| Formula | Symmetry | Theory | Conduction-band effective mass [m0] |
|---|---|---|---|
| GePH₄Cl₃ | No. 15 | ML-r2SCAN+rVV10 | 0.65 |
| Mn3Pt(VO4)6 | P1 | ML-r2SCAN+U | 7.9 |
| K₂TlAg₂F₅ | No. 20 | ML-r²SCAN | 1.03 |
| C₁₀H₁₀N₂Hf₆Zn | No. 15 | ML-r2SCAN+rVV10 | 1.63 |
| potassium tetrafluoroaurate | No. 71 | ML-r2SCAN+rVV10 | 3.4 |
| NaLa₂UO₆ | No. 14 | ML-r²SCAN | 8.6 |
| Sr₂ZnAs₂ | No. 15 | ML-r²SCAN | 0.37 |
| Tl2Ga2TcF10 | R-3 | ML-r²SCAN | 18.6 |
| C5H5BrCuIAg2 | P21/c | ML-r2SCAN+rVV10 | 0.79 |
| cesium hexabromotungstate(IV) | No. 87 | ML-r2SCAN+U+rVV10 | 3.8 |
| C₁₀H₁₆Ag₂Br₄N₄ | No. 14 | ML-r2SCAN+rVV10 | 3.2 |
| SnBiO2I | I4mm | ML-r2SCAN+rVV10 | 0.31 |
| Ag2HgI4 | P-42m | ML-r2SCAN+rVV10 | 0.252 |
| Ba₈P₅I | No. 82 | ML-r2SCAN+rVV10 | 0.73 |
| MgSiHgO4 | I-42m | ML-r2SCAN+rVV10 | 0.39 |
| Ta4P2Br24O3 | Immm | ML-r2SCAN+rVV10 | 4.8 |
| KLiZn₂O₃ | No. 136 | ML-r²SCAN | 0.36 |
| ordered K₀.₅Rb₀.₅BeP | No. 62 | ML-r2SCAN+rVV10 | 0.97 |
| LiLaBe₂H₈ | No. 147 | ML-r²SCAN | 2.41 |
| Rb₂Mg₃Al₂Bi₂As₄ | No. 145 | ML-r2SCAN+rVV10 | 0.272 |
| BaBe₂O₃ | No. 65 | ML-r²SCAN | 0.70 |
| Sr₂Mn₉Ga₃O₂₂ | No. 146 | ML-r2SCAN+U | 3.6 |
| La2InGaSe5 | Cmc21 | ML-r2SCAN+rVV10 | 0.46 |
| PbLa₂Br₈ | No. 12 | ML-r2SCAN+rVV10 | 4.1 |
| K2(HF2)2F | P-1 | ML-r²SCAN | 16.0 |
| copper chromium selenophosphate | No. 5 | ML-r²SCAN | 1.49 |
| ordered K₀.₅Li₀.₅NbO₂ | No. 194 | ML-r2SCAN, without spin-orbit coupling, over all directions | 1.96 |
| Na4Ca2TiP4 | Cc | ML-r²SCAN | 2.17 |
| Pb₅(PO₄)₃Br | No. 176 | ML-r²SCAN | 0.67 |
| C₁₀H₁₁PO₄ | No. 2 | ML-r2SCAN+rVV10 | 6.0 |
| KHgPS₃ | No. 14 | ML-r2SCAN+rVV10 | 0.73 |
| C₆H₈KHfO₄ | No. 15 | ML-r2SCAN+rVV10 | 8.3 |